Calculated results with some random noise added

According to approximate HSE06 hybrid DFT, the complex formed by carbon at the oxygen position and carbon at the oxygen position (CO–CO) in corundum (aluminum(III) oxide) (remark: a level of C_O–C_O may be missing) has a transition level above valence band (-1/-2) of 5.19 eV.

According to approximate HSE06 hybrid DFT, N on O's site next to N on O's site in HfZrO4 in Pc (an ordered alloy) has a transition level above valence band (+1/-2) of 2.53 eV.